ML-DFT-r2SCAN predicts that Cs<sub>2</sub>Sb<sub>2</sub>SrYb in #115 (at a temperature of 300 K) has a tunnelling percent of conductivity of 7.